Estimates, from a fitted model

# ML-estimated fundamental gap [electron volts]; ML-estimated formation enthalpy [eV/atom]; ML-estimated incompressibility [GPa]
La4Sn3O12: 4.3 -3.0 170
AgMgPO4: 4.5 -2.3 97
Yb1.99Er0.01O3: 5.0 -3.8 150
BaNa2.82Li0.18Ta2Se11: 1.7 -1.0 22.6
AlN2Na3 (Ia-3, No. 206): 2.1 -0.60 67
GdLiTe2: 1.7 -1.5 33.4
HoKTe3O8: 3.7 -1.9 37.2
Pnma CeS1.96O0.04: 1.8 -2.1 80